Estimated by a model fitted to DFT

formula	theory	remark	work of separation [J/m²]
Gd2BiO2(101) [I4/mmm] on top of Pd(110) [Fm-3m]	ML-predicted r2SCAN+rVV10	-	2.5
P63/mmc Os(10-10) on R-3 Mo3Te4(11-20)	ML-predicted r2SCAN+rVV10	-	1.8
Bi2Ru2O7(111) [Fd-3m] on top of HfO2(101) [P4_2/nmc]	ML-predicted r2SCAN+rVV10	this method failed a lab check: work of separation	2.3
P63/mmc Dy(0001) on P4/mmm MnIr(101)	ML-predicted r2SCAN+rVV10	-	3.6
Ni3Si(100) [Pm-3m] on top of PdTe(10-11) [P6_3/mmc]	ML-predicted r2SCAN+rVV10	-	2.9
SmSI(0001) [R-3m] on top of CuCl(100) [F-43m]	ML-predicted r2SCAN+rVV10	-	0.3
Pm-3m HoRh(111) on R-3m MgB9N(0001)	ML-predicted r2SCAN+rVV10	this method failed a lab check: work of separation	3.2
Ni3P(110) [I-4] on top of KNO3(11-20) [R3m]	ML-predicted r2SCAN+rVV10	this method failed a lab check: work of separation	0.6
Ru(10-11) [P6_3/mmc] on top of Sr2Ru3O10(100) [C2/m]	ML-predicted r2SCAN+rVV10	-	2.4
GaN(100) [F-43m] on top of HfS2(0001) [P-3m1]	ML-predicted r2SCAN+rVV10	-	0.6
PdSe2(001) [Pbca] on top of CuBr(110) [F-43m]	ML-predicted r2SCAN+rVV10	-	0.3
Sr(111) on AlN(11−20) (wurtzite structure)	ML-predicted r2SCAN+rVV10	this method failed its lab check	1.4